Predictions of a model fitted to DFT for possibly hypothetical materials

Cs₂PtC₅O₁₅ (P3₂21); ML-r2SCAN; cohesive energy including spin-orbit coupling 5.11 eV/atom
Mn₈AuZr₃ (R3m); ML-r2SCAN; cohesive energy including spin-orbit coupling 3.98 eV/atom
Si₁₃H₆F₄I₂As₂S (P1̄); ML-r2SCAN+rVV10; cohesive energy including spin-orbit coupling 3.86 eV/atom
La₅Te₆ (P3̄m1); ML-r2SCAN+rVV10; cohesive energy including spin-orbit coupling 4.91 eV/atom
Pd₄Mg₂Ge₂P (I4/mmm); ML-r2SCAN; cohesive energy including spin-orbit coupling 3.89 eV/atom
Sr12Ca9Mg6Ag8Pd3Ru2 (P1); ML-r2SCAN; cohesive energy including spin-orbit coupling 2.68 eV/atom
Ag3Tl(PO4)2 (C2/m); ML-r2SCAN; cohesive energy including spin-orbit coupling 4.29 eV/atom
Sn₇Te₁₂Ir₉S₁₈ (R3); ML-r2SCAN+rVV10; cohesive energy including spin-orbit coupling 4.06 eV/atom
Ca2Mg2Cu2AuZn (P-4m2); ML-r2SCAN; cohesive energy including spin-orbit coupling 2.76 eV/atom
Y3Co3Ni (Cmcm); ML-r2SCAN; cohesive energy including spin-orbit coupling 4.56 eV/atom
Sb₁₂Br₃₃V (C2); ML-r2SCAN; cohesive energy including spin-orbit coupling 2.28 eV/atom
SnRu₃Y₄ (Pca2₁); ML-r2SCAN; cohesive energy including spin-orbit coupling 5.18 eV/atom
SnIn₂Mg (F222); ML-r2SCAN; cohesive energy including spin-orbit coupling 2.30 eV/atom
PdSr₃I₂ (Immm); ML-r2SCAN+rVV10; cohesive energy including spin-orbit coupling 3.36 eV/atom
AlHg₂CsSe₄ (I222); ML-r2SCAN+rVV10; cohesive energy including spin-orbit coupling 2.83 eV/atom
Ge2PdAu (P4/mmm); ML-r2SCAN; cohesive energy including spin-orbit coupling 3.81 eV/atom
hafnium nickel stannide (HfNiSn) (F4̄3m); ML-r2SCAN+rVV10; cohesive energy including spin-orbit coupling 5.48 eV/atom
Ga₆PdMg₂ (P3̄m1); ML-r2SCAN; cohesive energy including spin-orbit coupling 2.90 eV/atom
FeNi12Cu3 (P4/mmm); ML-r2SCAN; cohesive energy including spin-orbit coupling 4.45 eV/atom
La₂GeSe (Pmmn); ML-r2SCAN+rVV10; cohesive energy including spin-orbit coupling 5.43 eV/atom
Ni2RhIrAl4 (R-3m); ML-r2SCAN; cohesive energy including spin-orbit coupling 5.25 eV/atom
Cd₂OTe (I4̄2d); ML-r2SCAN; cohesive energy including spin-orbit coupling 2.57 eV/atom
Ti3Ag2In3 (P-62m); ML-r2SCAN; cohesive energy including spin-orbit coupling 3.49 eV/atom
TiSiAs (P6̄2m); ML-r2SCAN; cohesive energy including spin-orbit coupling 4.61 eV/atom